Estimated by a model fitted to DFT

tetragonal ZrS (001)/tetragonal BaMoO4 (101) by ML-estimated r²SCAN+rVV10 (remark: this method failed a lab check: work of separation) => work of separation (WoS) 0.6 J/m2
rhombohedral Sb (0001)/fcc Ag (111) by ML-estimated r²SCAN+rVV10 => work of separation (WoS) 1.01 J/m2
Ru (0001)/Ta2Si (112) by ML-estimated r²SCAN+rVV10 (remark: this method has passed no lab check, and failed one on pairs that react) => interfacial cleavage energy 5.1 J/m2
CoAl (110)/Nb2C (01−12) by ML-estimated r²SCAN+rVV10 (remark: this method has passed no lab check, and failed one on pairs that react) => interfacial cleavage energy 3.33 J/m2
orthorhombic ZrSi (001)/orthorhombic VB (001) by ML-estimated r²SCAN+rVV10 => work of separation (WoS) 3.65 J/m2
hexagonal MgB2 (0001)/tetragonal SrGa4 (103) by ML-estimated r²SCAN+rVV10 => work of separation (WoS) 2.57 J/m2
tetragonal MoSi2 (001)/tetragonal BiOBr (001) by ML-estimated r²SCAN+rVV10 (remark: this method failed a lab check: work of separation) => work of separation (WoS) 0.39 J/m2
cubic LaMg2 (110)/orthorhombic Zn2SnO4 (010) [spinel (110)] by ML-estimated r²SCAN+rVV10 (remark: this method failed a lab check: work of separation) => work of separation (WoS) 4.5 J/m2
hexagonal GaN (10-10)/zircon-type CaCrO4 (100) by ML-estimated r²SCAN+rVV10 => work of separation (WoS) 0.64 J/m2
Re (0001)/ZrSi (210) by ML-estimated r²SCAN+rVV10 (remark: this method has passed no lab check, and failed one on pairs that react) => interfacial cleavage energy 3.63 J/m2
Fm-3m Rh(111) on P63/mmc Re(10-11) by ML-estimated r²SCAN+rVV10 => work of separation (WoS) 5.65 J/m2
hexagonal Zr (10-10)/monoclinic BiO2 (100) by ML-estimated r²SCAN+rVV10 (remark: this method failed a lab check: work of separation) => work of separation (WoS) 7.33 J/m2
cubic Nb3Sn (100)/monoclinic NdSe2 (100) by ML-estimated r²SCAN+rVV10 (remark: this method failed a lab check: work of separation) => work of separation (WoS) 1.92 J/m2
tetragonal NbP (001)/tetragonal Zr2Si (001) by ML-estimated r²SCAN+rVV10 => work of separation (WoS) 4.72 J/m2
P63/mmc NiSb(0001) on Fm-3m Pb(110) by ML-estimated r²SCAN+rVV10 => work of separation (WoS) 2.28 J/m2
monoclinic Hf2Te (100)/rock-salt ThP (100) by ML-estimated r²SCAN+rVV10 => work of separation (WoS) 1.39 J/m2